Estimated by a model fitted to DFT

According to surrogate HSE06, interstitial lithium beside a Cu_i interstitial in HfO2 [Pca21] (remark: shallow levels aren't counted) has a position of the +2/0 level above the VBM of 4.69 eV.